Task: estimate the ML-r²SCAN+rVV10 result for Pnma TiSi(210) on P6222 NbSi2(0001) (remark: this method failed a lab check).
Answer: ideal work of separation 3.51 J m-2

Q: What does ML-r²SCAN+rVV10 give for Pm-3m TmIn3(100) on Pnma Cr3C(010) (remark: this method failed a lab check)?
A: The ideal work of separation is 3.66 J m-2.

Task: estimate the ML-r²SCAN+rVV10 result for a cubic GeTe(110)/tetragonal CuGaS2(110) junction (remark: this method failed a lab check).
Answer: ideal work of separation 0.46 J m-2

Q: What does ML-r²SCAN+rVV10 give for P4/nmm LaOF(100) on Fm-3m ZrN(100) (remark: this method failed a lab check)?
A: The ideal work of separation is 1.25 J m-2.

Q: What does ML-r²SCAN+rVV10 give for R-3m NaScO2(10-14) on P4/nmm SnO(001) (remark: this method failed a lab check)?
A: The ideal work of separation is 0.30 J m-2.

Q: What does ML-r²SCAN+rVV10 give for a cubic ZnS(100)/cubic Ge(100) junction (remark: this method failed a lab check)?
A: The ideal work of separation is 1.31 J m-2.

Task: estimate the ML-r²SCAN+rVV10 result for a hexagonal AlN(10-10)/hcp Lu(0001) junction, coincidence cell 2 (remark: this method failed a lab check).
Answer: ideal work of separation 2.99 J m-2

Task: estimate the ML-r²SCAN+rVV10 result for P63/mmc Sr(10-10) on P-3m1 BaMg2P2(0001) (remark: this method failed a lab check).
Answer: ideal work of separation 0.91 J m-2

Task: estimate the ML-r²SCAN+rVV10 result for a tetragonal InGaSb2(100) [zincblende (110)]/zinc-blende ZnTe(110) junction (remark: this method failed a lab check).
Answer: ideal work of separation 0.93 J m-2

Q: What does ML-r²SCAN+rVV10 give for F-43m BeSe(111)A on Pnma MoO3(100) (remark: this method failed a lab check)?
A: The ideal work of separation is 0.77 J m-2.

Q: What does ML-r²SCAN+rVV10 give for a fcc Cu(111)/orthorhombic AlInN2(010) [wurtzite (10-10)] junction (remark: this method failed a lab check)?
A: The ideal work of separation is 2.22 J m-2.

Task: estimate the ML-r²SCAN+rVV10 result for a hcp Lu(0001)/hexagonal BeO(10-10) junction (remark: this method failed a lab check).
Answer: ideal work of separation 1.44 J m-2

Task: estimate the ML-r²SCAN+rVV10 result for P63/mcm Hf5Si3(10-10) on Pmmm KAuO2(001), fit 4 (remark: this method failed a lab check).
Answer: ideal work of separation 1.28 J m-2

Task: estimate the ML-r²SCAN+rVV10 result for a monoclinic MoO2(10-1)/α-B6O(0001) junction, coincidence cell 3 (remark: this method failed a lab check).
Answer: ideal work of separation 3.80 J m-2

Task: estimate the ML-r²SCAN+rVV10 result for a TaN(10-10) [P-6m2]/orthorhombic GeAsSe(001) junction (remark: this method failed a lab check).
Answer: ideal work of separation 0.33 J m-2

Task: estimate the ML-r²SCAN+rVV10 result for P63/mmc NiAs(10-10) on I41/amd WB(001) (remark: this method failed a lab check).
Answer: ideal work of separation 2.10 J m-2